Neural-network predictions for known or invented materials.

Compound & Space group & Theory & Debye temperature [K] \\
\hline
KCuTiTe$_{3}$ & Cmcm, no. 63 & ML-r2SCAN+rVV10 & 208 \\
Zr$_{6}$CIr$_{2}$ & C2/m, no. 12 & ML-DFT-r2SCAN & 293 \\
ZrTiAs2Te2 & Imm2 & ML-r2SCAN+rVV10 & 354 \\
Ca$_{4}$Cd$_{2}$IrRhO$_{4}$ & P1, no. 1 & ML-DFT-r2SCAN & 349 \\
AlVZn$_{6}$IrOs & P4/nmm, no. 129 & ML-DFT-r2SCAN & 384 \\
BMnNb$_{4}$Si$_{2}$ & R$\bar{3}$m, no. 166 & ML-DFT-r2SCAN & 517 \\
Al$_{2}$WSb$_{2}$ & P4/mbm, no. 127 & ML-DFT-r2SCAN & 292 \\
Ni$_{2}$CuGa$_{5}$ & I4/mmm, no. 139 & ML-DFT-r2SCAN & 345 \\